# Surrogate-model predictions for possibly hypothetical materials (not simulated directly)

According to ML-r2SCAN, without spin-orbit coupling, averaged at 300 K, over all directions, Mo$_{8}$ScY$_{3}$La$_{4}$N$_{24}$ in #4 has an average hole effective mass of 3.16 m0.

At the ML-r2SCAN+rVV10 level, Ba2VO2SBr in P21/m shows an estimated energy gap of 0.86 eV.